Ti on Ga2AsP(110) / ML-DFT (r2SCAN) / interface energy E_int -1.35 J m-2